Estimates, from a fitted model

Columns: ML-estimated transverse speed of sound [km·s⁻¹]; ML-estimated Debye temperature Θ_D [K]; ML-estimated thermal conductivity κ [W/(m K)]; ML-estimated bulk modulus [GPa]
La5 Sb2 Si2 is 2.3, 226, 1.14, 59
C7 Ga3 Nb2 Si3 Ti11 is 4.8, 640, 24.9, 168
Nb1 P1 Y1 is 3.4, 366, 15.3, 122
Na5Co3SbS6 is 2.4, 271, 1.49, 35.6
Mg2Si0.44Sn0.55P0.0006Bi0.0094 is 3.6, 418, 3.73, 47.3
Sn0.95Sb0.05 is 1.6, 186, 23.5, 49.1
Ga2 Mn2 O7 is 4.2, 595, 5.2, 215
Ni4Sb8.1Sn3.9 is 2.3, 239, 23.8, 73
CdInAgSe3 is 1.5, 168, 0.81, 47.2
tetragonal Al2 Lu3 (P4/mbm, no. 127) is 2.3, 242, 5.8, 69
Zr0.5488Hf0.5712Ir0.98Ga0.9 is 2.2, 263, 7.8, 180
ordered Al1.25Ga0.75O3 is 5.1, 784, 9.8, 220
LuNi0.99Co0.01Sb is 2.6, 316, 4.12, 107
In1 Li3 P2 is 3.5, 441, 5.4, 45.8
LaReB4 is 4.2, 560, 15.2, 212
Nb0.94S0.06 is 2.1, 272, 16.4, 181
In4 Si3 is 2.3, 244, 4.85, 59
Fe0.98Ni0.02 is 3.2, 459, 73, 157
Sr2Ta0.15P0.85N3 is 3.2, 402, 2.37, 98
Si1 Ti2 Yb1 is 2.9, 319, 7.2, 96